Estimates, from a fitted model

For each compound: ML-estimated stiffness coefficient C11 [GPa]; ML-estimated nanoindentation hardness [GPa]; ML-estimated bulk modulus [GPa]; ML-estimated heat conductivity [W m⁻¹ K⁻¹]
CoGaPd2 196 3.17 173 46
ordered Ca2Si0.25Ge0.75 60 2.48 39.7 1.2
Mn0.02Ru0.98 535 3.48 317 80
S0.85Se0.15 16.2 0.60 9.7 1.6
B2CCo2Lu 319 11.5 211 24
CeGa 93 2.71 57 5.1
Ag9Au2Si3 143 3.05 106 37
CoV 250 5.1 199 37
Nb0.15Mo0.85 424 3.39 247 110
Te0.97S0.03 32.7 0.73 19.5 1.5
Ge2MnGa 143 4.44 89 10
EuF10LiMn3 115 3.44 78 2.5
TmB2AgNi2 276 10.3 160 25
CoGdMn2 127 4.43 87 4.6
Ta0.53V0.47 252 2.47 171 30
CeGaTe 101 3.03 56 2.5